Within ML-r2SCAN+rVV10, SrRhC2 (space group P41) is found to have a shear modulus of elasticity of 45 GPa.

Within ML-r2SCAN+U, Ca5Cr3O13 (space group P1) is found to have a shear modulus of elasticity of 35 GPa.

Within ML-DFT (r2SCAN), Hf4C2SbP (space group P-6m2, no. 187) is found to have a shear modulus of elasticity of 95 GPa.

V3MgO8 (space group C2/m, no. 12) was studied in ML-r2SCAN+U, where its shear modulus of elasticity equals 52 GPa.

Ir8Co8Y6Si7 (space group R-3, no. 148) was studied in ML-DFT (r2SCAN), where its shear modulus of elasticity equals 73 GPa.

Within ML-r2SCAN+rVV10, Ba4CAs4 (space group P-43n, no. 218) is found to have a shear modulus of elasticity of 18 GPa.

Within ML-DFT (r2SCAN), Rh3Ga21Sc16Mg21Y3 (space group Pmm2, no. 25) is found to have a shear modulus of elasticity of 46 GPa.

Hf4Al3Si2O3 (space group Cc) was studied in ML-DFT (r2SCAN), where its shear modulus of elasticity equals 80 GPa.